Surrogate-model predictions

KNdS2(0001) (R-3m)/SrZrO3(100) (Pm-3m) interface | surrogate r²SCAN+rVV10 | work per unit area to separate the interface into two free surfaces: 0.5 J/m²
Cu3Sn(100) (Pmmn)/TmTl(111) (Pm-3m) interface | surrogate r²SCAN+rVV10 | work per unit area to separate the interface into two free surfaces: 2.1 J/m²
LiCl(100) (Fm-3m)/ZnGa2Se4(001) (I-4) interface | surrogate r²SCAN+rVV10 | work per unit area to separate the interface into two free surfaces: 0.4 J/m²
YF3(010) (Pnma)/HfSiO4(101) (I4_1/amd) interface | surrogate r²SCAN+rVV10 | work per unit area to separate the interface into two free surfaces: 1 J/m²
Immm Nb3B4(001) on C2/c ZnSiO3(100) | surrogate r²SCAN+rVV10 (remark: this method failed a lab check: work of separation) | work per unit area to separate the interface into two free surfaces: 2.2 J/m²
Cmcm HfSi2(001) on I4/mcm W2B(211) | surrogate r²SCAN+rVV10 | work per unit area to separate the interface into two free surfaces: 4.2 J/m²
Mg(0001) on N-ended Ta2N(11−21) (ε-Fe2N structure) | surrogate r²SCAN+rVV10 (remark: this method has passed no lab check, and failed one on pairs that react) | reversible work per unit area to separate the interface into two free surfaces: 2 J/m²
Fddd TiSi2(111) on P21/c Ag2SiS3(001) | surrogate r²SCAN+rVV10 (remark: this method failed a lab check: work of separation) | work per unit area to separate the interface into two free surfaces: 0.7 J/m²